Provenance: each value below was estimated by a machine-learned model emulating the named method, and none was calculated or measured. Some random noise has been added.

The ML-predicted HSE06 result for the pair binding energy for neutral pair from neutral constituents (energy released on pairing) of Fe on Ti's site next to Mg on Sr's site in tetragonal SrTiO3 (I4/mcm) is about 0.53 eV.
According to ML-predicted HSE06, the binding energy (positive if they attract) (between neutral defects) for the yttrium-fluorine pair (Y_Cu–F_O) in cuprite Cu₂O equals 2.0 eV.
In the ML-predicted HSE06 description of a complex of a Se atom occupying a P lattice site and a Pt interstitial defect in GaP, the binding energy of the complex (isolated defects minus complex) for neutral defects is 0.58 eV.
Going by ML-predicted HSE06, the pair binding energy for neutral defects (energy released on pairing) for an In-vacancy complex (V_C–In_C) in diamond (C) should be 8.7 eV.
The ML-predicted HSE06 value of the complex binding energy (neutral defects, energy cost of separating the pair) for boron on the tungsten site paired with a hafnium interstitial defect (B(W)–Hf(i)) in 2H-tungsten diselenide (P6_3/mmc) is about 4.3 eV.
ML-predicted HSE06 puts the pair binding energy (neutral defects, energy cost of separating the pair) for a defect pair of Sc substituting for Hf and Bi substituting for Si in hafnon (hafnium orthosilicate) at about 6.0 eV.
For a pair made of substitutional indium on the calcium site and an oxygen interstitial defect in fluorite calcium fluoride, the pair binding energy for neutral defects (isolated defects minus complex) expected from ML-predicted HSE06 is 5.6 eV.
The short answer is that the ML-predicted HSE06 Eb (> 0 is attractive) for neutral defects for a Nb atom occupying a Ga lattice site paired with Fe at an interstitial site in indium gallium zinc oxide (P2/m, no. 10, an ordered alloy) is -0.3 eV.
Question: For interstitial Ni next to interstitial Zn in 2H-MoS2 (P63/mmc), what is the binding energy (positive if they attract) (between neutral defects) in ML-predicted HSE06? Answer: 1.0 eV.
Note on a vacancy of C next to interstitial W in 4H-SiC (P63mc): complex binding energy (neutral pair from neutral constituents, > 0 is attractive) with ML-predicted HSE06 is 4.88 eV.
The value we adopt for the ML-predicted HSE06 pair binding energy for neutral pair from neutral constituents (isolated defects minus complex) of zirconium-site magnesium paired with a vacancy on the oxygen sublattice in zircon-type ZrSiO<sub>4</sub> is 6.1 eV.
Modelling the Vac_Sc–Clᵢ pair in cubic scandium(III) oxide (Ia3̄, #206) with ML-predicted HSE06, one finds that the E_b (neutral defects, energy released on pairing) is 4.4 eV.
ML-predicted HSE06 | a pair made of Al at an interstitial site and a La substitutional on Zn in indium gallium zinc oxide (InGaZnO4) (P2/m, no. 10, ordered arrangement of the alloy atoms) | binding energy (positive if they attract) (between neutral defects) | -0.5 eV
